Estimates, from a fitted model

entry: Ir₀.₂₅Hf₀.₇₅ | ML-estimated elastic constant C12 | 143 GPa